Estimates, from a fitted model

# ML-estimated characteristic Debye temperature [K]; ML-estimated compression modulus [GPa]; ML-estimated Young modulus [GPa]
AgS2, 238, 59, 45.4
Ba2Ti2Sb2OF2, 235, 63, 85
Nd3Ba, 136, 20.0, 30.3
Na3Cd2Au, 174, 28.3, 28.2
BaFeNiP2, 352, 76, 124
YBi2, 167, 57, 63
TiCuP, 456, 140, 204
TaSeTe, 169, 44.8, 61
MgCoV2O7, 485, 87, 124
ordered Sn0.5Ge0.5Ru, 334, 174, 194
HoCrGe3, 276, 93, 145
TmZnCu4, 297, 112, 130
La3TaO7, 404, 124, 177
DyTi6Sn6, 360, 104, 156
Ba3Ag6Ge3OsSe14, 168, 38.5, 39.8
GaPt2W, 241, 249, 206